{"formula": "calcium indate", "sg": "P21/m", "case": "O diffusion via vacancies, ion charge: -2, path: the easiest", "xc": "ML-r2SCAN on a learned potential's paths", "migration barrier [eV]": 0.77}
{"formula": "Al", "sg": "Im-3m", "case": "Al migration by the vacancy mechanism, path: the easiest", "xc": "ML-r2SCAN on a learned potential's paths", "migration barrier [eV]": 0.56}
{"formula": "Mg3ScN3", "sg": "R-3", "case": "N migration by the vacancy mechanism, charge: 2, path: the easiest", "xc": "ML-r2SCAN on a learned potential's paths", "migration barrier [eV]": 2.03}
{"formula": "Ag3O", "sg": "P-3m1", "case": "O diffusion via vacancies, path: the easiest", "xc": "ML-r2SCAN on a learned potential's paths", "migration barrier [eV]": 1.15}
{"formula": "MgMn6GaGe5", "sg": "Cm", "case": "Mn diffusion via vacancies, path: the easiest", "xc": "ML-r2SCAN on a learned potential's paths", "migration barrier [eV]": 1.22}
{"formula": "CsHgTeO3", "sg": "R-3m", "case": "O migration by the vacancy mechanism, charge: -2, path: the easiest", "xc": "ML-r2SCAN on a learned potential's paths", "migration barrier [eV]": 0.53}
{"formula": "BInO3", "sg": "Pnma", "case": "B diffusion via vacancies, ion charge: 3, path: the easiest", "xc": "ML-HSE06 on a learned potential's paths", "migration barrier [eV]": 2.15}
{"formula": "Sr2PdZn3", "sg": "Pmm2", "case": "Zn migration by the vacancy mechanism, path: the easiest", "xc": "ML-r2SCAN on a learned potential's paths", "migration barrier [eV]": 0.70}
{"formula": "ReAl", "sg": "P4/mmm", "case": "Al hopping between interstitial positions, path: the easiest", "xc": "ML-r2SCAN on a learned potential's paths", "migration barrier [eV]": 0.41}
{"formula": "BaBiCoSe4", "sg": "Pnma", "case": "Ba diffusion via vacancies, ion charge: 2, path: the easiest", "xc": "ML-r2SCAN+rVV10 on a learned potential's paths", "migration barrier [eV]": 1.43}
{"formula": "gallium(III) sulfide", "sg": "R-3c", "case": "S hopping between interstitial positions, path: the easiest", "xc": "ML-r2SCAN+U on a learned potential's paths", "migration barrier [eV]": 0.42}
{"formula": "K2ZnSi4O10", "sg": "P212121", "case": "O diffusion via vacancies, ion charge: -2, path: the easiest", "xc": "ML-HSE06 on a learned potential's paths", "migration barrier [eV]": 0.84}
{"formula": "argyrodite Cu8SiSe6", "sg": "Pmn21", "case": "Si diffusion via vacancies, ion charge: 1, path: the easiest", "xc": "ML-HSE06 on a learned potential's paths", "migration barrier [eV]": 1.14}
{"formula": "AgAlS2", "sg": "I-42d", "case": "Ag migration by the vacancy mechanism, charge: 1, path: the easiest", "xc": "ML-HSE06 on a learned potential's paths", "migration barrier [eV]": 0.49}
{"formula": "lead selenide", "sg": "Fm-3m", "case": "Pb diffusion via vacancies, ion charge: 2, path: the easiest", "xc": "ML-r2SCAN+rVV10 on a learned potential's paths", "migration barrier [eV]": 1.62}
{"formula": "ordered Mg0.8Cd0.2S", "sg": "I-4m2", "case": "Cd hopping between interstitial positions, ion charge: 1, path: the easiest", "xc": "ML-r2SCAN on a learned potential's paths", "migration barrier [eV]": 0.62}
{"formula": "ThSiS4", "sg": "P21/c", "case": "S hopping between interstitial positions, path: the easiest", "xc": "ML-r2SCAN on a learned potential's paths", "migration barrier [eV]": 0.53}
{"formula": "BiMgAlS4", "sg": "P4/nnc", "case": "Bi diffusion via vacancies, ion charge: 2, path: the easiest", "xc": "ML-r2SCAN+rVV10 on a learned potential's paths", "migration barrier [eV]": 1.21}
{"formula": "Ga3Ge", "sg": "P1", "case": "Ga migration by the interstitial mechanism, path: the easiest", "xc": "ML-r2SCAN on a learned potential's paths", "migration barrier [eV]": 0.19}
{"formula": "lead zirconate", "sg": "Amm2", "case": "Pb diffusion via vacancies, ion charge: 2, path: the easiest", "xc": "ML-r2SCAN on a learned potential's paths", "migration barrier [eV]": 3.00}
{"formula": "K2TeCl4", "sg": "P4/mmm", "case": "Cl hopping between interstitial positions, ion charge: -1, path: the easiest", "xc": "ML-HSE06 on a learned potential's paths", "migration barrier [eV]": 0.49}
{"formula": "Ca2MnTa2O8", "sg": "C2/c", "case": "Ca hopping between interstitial positions, ion charge: 2, path: the easiest", "xc": "ML-HSE06 on a learned potential's paths", "migration barrier [eV]": 0.86}
{"formula": "MgGeO3", "sg": "R-3c", "case": "Mg migration by the vacancy mechanism, charge: 3, path: the easiest", "xc": "ML-r2SCAN on a learned potential's paths", "migration barrier [eV]": 2.15}
{"formula": "magnesium manganite", "sg": "I41/a", "case": "O diffusion via vacancies, ion charge: -2, path: the easiest", "xc": "ML-r2SCAN on a learned potential's paths", "migration barrier [eV]": 0.96}